Wherever a method is named below, the value is a machine-learned estimate of what it would give, not a calculation or measurement. Some random noise has been added.

Entry for the Cu(001)-on-SnO2(110) (rutile structure) interface carrying O impurities at 3.5e14 cm⁻² (remark: this method failed a lab check: a work of adhesion's change between two substrates): estimated r2SCAN+rVV10 relaxed work of adhesion = 1.9 J/m2.
Here the work of separation (relaxed, with the impurity staying on whichever surface gives the lower energy) for Ru(0001) on fluorite-type SrF2(111) with C at an areal density of 13.9 nm^-2 where the two meet (remark: not checked against measurements) is given by estimated r2SCAN as about 0.0 J/m2.
The table lists the estimated r2SCAN+rVV10 relaxed work of separation (cost per unit area of detaching the film, with the impurity on the more favourable face) for Sn(100) on C-ended WC(0001) (tungsten carbide structure) with S at a coverage of 0.35 ML between them (remark: this method has passed no lab check, and failed one on pairs that react) as 1.5 J/m².
The short answer is that the estimated r2SCAN relaxed separation energy per unit area for HfSi2(101) (C49 structure) covered first with 10.0 atoms of O per square nanometre and then with Al(111) (remark: not checked against measurements) is 0.6 J/m2.
Next is an overlayer of Au(001) on CuAl2-type Ta2B(101) with 7.7 atoms of N per square nanometre at the buried interface (remark: this method has passed no lab check, and failed one on pairs that react), where estimated r2SCAN+rVV10 puts the relaxed separation energy per unit area at 1.7 J/m².
Modelling Ir(001) on fluorite-type CaF2(111) with B at a dose of 7.9e14 cm^-2 trapped beneath the film (remark: not checked against measurements) with estimated r2SCAN, one finds that the work of adhesion (energy per area to part the interface into relaxed surfaces, leaving the impurity where the energy is lower) is 0.51 J/m².
Entry for Sb(0001)/TaSi2(10-11) (C40 structure) with B at 1/3 monolayer coverage between film and substrate (remark: not checked against measurements): estimated r2SCAN work of separation after relaxation = 0.78 J/m2.
We consider Mo-ended Mo3Si(001) (A15 structure) covered first with 1.1e15 Cl atoms per square centimetre and then with Ag(111) (remark: not checked against measurements), for which the estimated r2SCAN work of separation after relaxation is about 0.4 J/m2.
Using estimated r2SCAN, we find that the relaxed film-substrate work of separation for a layer of Co(0001) on a substrate of corundum-type In2O3(01-12) with Zr at a dose of 7.1e14 cm^-2 sandwiched between them (remark: not checked against measurements) is 3.04 J/m².
